About these data: all values are estimated by a machine-learned model of the named method and are neither calculated nor measured. Some random noise has been added.

Estimated relaxed work of separation (cost per unit area of detaching the film, with the impurity on the more favourable face) for Mo2C(111) covered first with H at 0.30 monolayer coverage and then with In(101) (remark: not checked against measurements) (ML-predicted r²SCAN): 1.6 J/m^2.
With exchange and correlation described by ML-predicted r²SCAN, the relaxed work of separation (impurity left on the energetically preferred surface) for an overlayer of Ni(111) on ZrSiO4(101) with 11.9 C atoms per square nanometre at the buried interface (remark: not checked against measurements) is 0.3 J/m^2.
For reference, the ML-predicted r²SCAN interfacial work of separation (both surfaces relaxed, impurity retained by the one that binds it more strongly) for a layer of CuAu(101) on a substrate of WO2(100) with Cl at a dose of 1.2e15 cm^-2 sandwiched between them (remark: not checked against measurements) is 1.6 J/m^2.
Property: work of separation; system: a film of Mg(0001) on LiF(110) with Cl at a coverage of 1.11 ML at the interface (remark: not checked against measurements); ML-predicted r²SCAN value: 0.77 J/m^2.
For the TiN(001)/PtSi(111) boundary decorated with S at a coverage of 1/3 ML (remark: this method has passed no lab check, and failed one on pairs that react), the ML-predicted r²SCAN+rVV10 relaxed interfacial work of separation is 1.38 J/m^2.
